1. CuZn (110) bonded to GeO2 (0001) (quartz structure): ML-r²SCAN+rVV10 (remark: this method failed a lab check) ideal work of separation (W_sep) 0.34 J m⁻²
2. Mg(0001) on GeO2(110) (rutile structure): ML-r²SCAN+rVV10 (remark: this method failed a lab check) ideal work of separation (W_sep) 2.18 J m⁻²
3. CuAu(101) on C(0001) (graphite structure): ML-r²SCAN+rVV10 (remark: this method failed a lab check) ideal work of separation (W_sep) 0.47 J m⁻²
4. TiAl (101) bonded to AlN (11−20) (wurtzite type): ML-r²SCAN+rVV10 (remark: this method failed a lab check) ideal work of separation (W_sep) 2.26 J m⁻²
5. Fe (110) bonded to LaOCl (001) (matlockite type): ML-r²SCAN+rVV10 (remark: this method failed a lab check) ideal work of separation (W_sep) 0.65 J m⁻²
6. TiN (001) bonded to VN (110) (rock salt type): ML-r²SCAN+rVV10 (remark: this method failed a lab check) ideal work of separation (W_sep) 2.51 J m⁻²
7. Ce (111) bonded to ZrN (110) (rock salt type): ML-r²SCAN+rVV10 (remark: this method failed a lab check) ideal work of separation (W_sep) 3.38 J m⁻²
8. NiAl (110) bonded to HfGeO4 (112) (scheelite type): ML-r²SCAN+rVV10 (remark: this method failed a lab check) ideal work of separation (W_sep) 1.82 J m⁻²
9. Bi (0001) bonded to Pt2Si (100) (ThH2 type): ML-r²SCAN+rVV10 (remark: this method failed a lab check) ideal work of separation (W_sep) 1.27 J m⁻²
10. Au (111) bonded to WC-terminated W2C (110) (ζ-Fe2N type): ML-r²SCAN+rVV10 (remark: this method failed a lab check) ideal work of separation (W_sep) 2.93 J m⁻²
11. Ga (010) bonded to NiSi (210) (MnP type): ML-r²SCAN+rVV10 (remark: this method failed a lab check) ideal work of separation (W_sep) 2.33 J m⁻²
12. Mo (110) bonded to Si-terminated Mo5Si3 (110) (W5Si3 type): ML-r²SCAN+rVV10 (remark: this method failed a lab check) ideal work of separation (W_sep) 4.37 J m⁻²
13. Cd (0001) bonded to IrO2 (101) (rutile type): ML-r²SCAN+rVV10 (remark: this method failed a lab check) ideal work of separation (W_sep) 1.67 J m⁻²
14. CuAu (101) bonded to TiAl-terminated Ti3AlN (001) (antiperovskite type): ML-r²SCAN+rVV10 (remark: this method failed a lab check) ideal work of separation (W_sep) 3.17 J m⁻²
15. CoAl(110) on HfN(110) (rock salt structure): ML-r²SCAN+rVV10 (remark: this method failed a lab check) ideal work of separation (W_sep) 3.41 J m⁻²
16. Bi (0001) bonded to VSi2 (11−21) (C40 type): ML-r²SCAN+rVV10 (remark: this method failed a lab check) ideal work of separation (W_sep) 0.92 J m⁻²
17. V (110) bonded to VB (101) (CrB type): ML-r²SCAN+rVV10 (remark: this method failed a lab check) ideal work of separation (W_sep) 5.43 J m⁻²
18. Ni (111) bonded to Pd2Si (11−21) (Fe2P type): ML-r²SCAN+rVV10 (remark: this method failed a lab check) ideal work of separation (W_sep) 3.62 J m⁻²
19. Pt (111) bonded to TiC (001) (rock salt type): ML-r²SCAN+rVV10 (remark: this method failed a lab check) ideal work of separation (W_sep) 3.34 J m⁻²
20. Sb(0001) on MoB(110) (α-MoB structure): ML-r²SCAN+rVV10 (remark: this method failed a lab check) ideal work of separation (W_sep) 1.26 J m⁻²
21. CuPd (110) bonded to B-terminated AlB2 (0001) (aluminium diboride type): ML-r²SCAN+rVV10 (remark: this method failed a lab check) ideal work of separation (W_sep) 3.64 J m⁻²
22. Rh (001) bonded to Ti-terminated Ti2SnC (0001) (211 MAX type): ML-r²SCAN+rVV10 (remark: this method failed a lab check) ideal work of separation (W_sep) 6.30 J m⁻²
23. In (101) bonded to TaB (111) (CrB type): ML-r²SCAN+rVV10 (remark: this method failed a lab check) ideal work of separation (W_sep) 2.24 J m⁻²
24. Cd (0001) bonded to KBr (110) (rock salt type): ML-r²SCAN+rVV10 (remark: this method failed a lab check) ideal work of separation (W_sep) 0.31 J m⁻²
25. Pt3Sn(111) on TiSi-ended Ti5Si3(10−11) (Mn5Si3 structure): ML-r²SCAN+rVV10 (remark: this method failed a lab check) ideal work of separation (W_sep) 3.88 J m⁻²
26. Sn(100) on TaN-ended Ta2N(−12−11) (ε-Fe2N structure): ML-r²SCAN+rVV10 (remark: this method failed a lab check) ideal work of separation (W_sep) 2.40 J m⁻²
27. Bi (0001) bonded to TiSi-terminated Ti5Si3 (10−11) (Mn5Si3 type): ML-r²SCAN+rVV10 (remark: this method failed a lab check) ideal work of separation (W_sep) 1.47 J m⁻²
28. In (101) bonded to B-terminated ZrB2 (0001) (aluminium diboride type): ML-r²SCAN+rVV10 (remark: this method failed a lab check) ideal work of separation (W_sep) 2.57 J m⁻²
29. NiAl (110) bonded to MgF2 (110) (rutile type): ML-r²SCAN+rVV10 (remark: this method failed a lab check) ideal work of separation (W_sep) 0.52 J m⁻²
30. In (101) bonded to CuAlO2 (01−12) (delafossite type): ML-r²SCAN+rVV10 (remark: this method failed a lab check) ideal work of separation (W_sep) 0.68 J m⁻²
31. Zn (0001) bonded to W2B (101) (CuAl2 type): ML-r²SCAN+rVV10 (remark: this method failed a lab check) ideal work of separation (W_sep) 3.20 J m⁻²
32. Ir(111) on BeAl2O4(101) (olivine structure): ML-r²SCAN+rVV10 (remark: this method failed a lab check) ideal work of separation (W_sep) 1.27 J m⁻²